Surrogate-model predictions

{"formula": "hexagonal ZrNi3(10-10) on an orthorhombic SnS(100) substrate", "xc": "surrogate r2SCAN+rVV10", "remark": "this method failed a lab check: work of separation", "ideal work of separation (W_sep) [J m⁻²]": 1.97}
{"formula": "hexagonal Nd(0001) on a SnSe(100) (Pnma) substrate", "xc": "surrogate r2SCAN+rVV10", "remark": "this method failed a lab check: work of separation", "ideal work of separation (W_sep) [J m⁻²]": 1.77}
{"formula": "monoclinic Ni3Sn4(100) on a tetragonal NbP(001) substrate", "xc": "surrogate r2SCAN+rVV10", "ideal work of separation (W_sep) [J m⁻²]": 3.81}
{"formula": "Ga(010) on top of Ta-ended TaN(0001) (tungsten carbide structure)", "xc": "surrogate r2SCAN+rVV10", "remark": "this method has passed no lab check, and failed one on pairs that react", "separation work [J m⁻²]": 4.02}
{"formula": "CsCl-type LiTl(110) on an orthorhombic Nb2B3(010) substrate", "xc": "surrogate r2SCAN+rVV10", "ideal work of separation (W_sep) [J m⁻²]": 2.24}
{"formula": "trigonal SiTe2(0001) on an orthorhombic ScGe(111) substrate", "xc": "surrogate r2SCAN+rVV10", "ideal work of separation (W_sep) [J m⁻²]": 1.02}
{"formula": "tetragonal Sn(100) on a cubic Si(110) substrate", "xc": "surrogate r2SCAN+rVV10", "remark": "this method failed a lab check: work of separation", "ideal work of separation (W_sep) [J m⁻²]": 1.65}
{"formula": "cubic YB12(110) on an antifluorite Na2O(110) substrate", "xc": "surrogate r2SCAN+rVV10", "remark": "this method failed a lab check: work of separation", "ideal work of separation (W_sep) [J m⁻²]": 2.25}
{"formula": "I4/mcm Hf2Si(001) on Cmcm BaPd(010)", "xc": "surrogate r2SCAN+rVV10", "ideal work of separation (W_sep) [J m⁻²]": 2.07}
{"formula": "cubic Si(110) on a rhombohedral LiCoO2(10-14) substrate", "xc": "surrogate r2SCAN+rVV10", "ideal work of separation (W_sep) [J m⁻²]": 1.68}
{"formula": "tetragonal CoPt(001) on a tetragonal Cu2ZnGeS4(001) substrate", "xc": "surrogate r2SCAN+rVV10", "remark": "this method failed a lab check: work of separation", "ideal work of separation (W_sep) [J m⁻²]": 2.36}
{"formula": "bcc Ta(110) on a monoclinic Co2Al9(001) substrate", "xc": "surrogate r2SCAN+rVV10", "ideal work of separation (W_sep) [J m⁻²]": 4.2}
{"formula": "cubic CoAl2O4(100) on a cubic NaCl(100) substrate", "xc": "surrogate r2SCAN+rVV10", "ideal work of separation (W_sep) [J m⁻²]": 0.82}
{"formula": "bcc V(100) on a cubic CaO(100) substrate", "xc": "surrogate r2SCAN+rVV10", "remark": "this method failed a lab check: work of separation", "ideal work of separation (W_sep) [J m⁻²]": 1.52}
{"formula": "tetragonal MnIr(101) on an orthorhombic AlInN2(100) [wurtzite (11-20)] substrate", "xc": "surrogate r2SCAN+rVV10", "remark": "this method failed a lab check: work of separation", "ideal work of separation (W_sep) [J m⁻²]": 2.52}
{"formula": "P63/mmc Hf(0001) on P4/mmm CuAu(101)", "xc": "surrogate r2SCAN+rVV10", "ideal work of separation (W_sep) [J m⁻²]": 3.91}
{"formula": "Hf(0001) on top of MoO3(100) (molybdite type)", "xc": "surrogate r2SCAN+rVV10", "remark": "this method failed a lab check: a work of adhesion's change between two substrates", "separation work [J m⁻²]": 4.98}
{"formula": "hexagonal ZnO(0001)A on a trigonal HfSe2(0001) substrate", "xc": "surrogate r2SCAN+rVV10", "ideal work of separation (W_sep) [J m⁻²]": 0.93}
{"formula": "rhombohedral Ti5Al2C3(0001) on a tetragonal Pd4S(001) substrate", "xc": "surrogate r2SCAN+rVV10", "ideal work of separation (W_sep) [J m⁻²]": 5.22}
{"formula": "R-3m CuRhO2(10-14) on I41/amd LuVO4(100)", "xc": "surrogate r2SCAN+rVV10", "ideal work of separation (W_sep) [J m⁻²]": 0.78}
{"formula": "tetragonal Hf2Si(211) on a β-BaB2O4(11-20) substrate", "xc": "surrogate r2SCAN+rVV10", "remark": "this method failed a lab check: work of separation", "ideal work of separation (W_sep) [J m⁻²]": 1.22}
{"formula": "orthorhombic Nb2C(201) on a marcasite-type CuSe2(010) substrate", "xc": "surrogate r2SCAN+rVV10", "ideal work of separation (W_sep) [J m⁻²]": 3.18}
{"formula": "cubic Ir(100) on a hexagonal CdSe(10-10) substrate", "xc": "surrogate r2SCAN+rVV10", "remark": "this method failed a lab check: work of separation", "ideal work of separation (W_sep) [J m⁻²]": 1.98}
{"formula": "cubic RhSi(100) on an orthorhombic Ni2Ge(100) substrate", "xc": "surrogate r2SCAN+rVV10", "ideal work of separation (W_sep) [J m⁻²]": 2.77}